Surrogate-model predictions

When a complex of substitutional magnesium on the silicon sublattice and zirconium on the silicon site in beta-Si3N4 (space group P63/m) is calculated with surrogate HSE06 (remark: shallow levels aren't counted), the ε(+1/0) referenced to the valence band edge is 0.16 eV.
When an extra C atom between lattice sites and the Si monovacancy on neighbouring sites in diamond cubic Si (space group Fd-3m) is calculated with ML-estimated HSE06, the reaction energy gain for v_Si(0) + C_i(0) → v_Si–C_i(0) is 3.23 eV.
When the In_Ga-Re_Ga pair in wurtzite GaN is calculated with ML-estimated HSE06 (remark: shallow levels aren't counted), the +2/+1 level relative to the VBM is 1.61 eV.
We ran estimated HSE06 on a nearest-neighbor pair of a manganese interstitial and scandium replacing an aluminum atom in rhombohedral perovskite LaAlO3 and found that its binding energy of the pair in charge state +2 is 0.22 eV.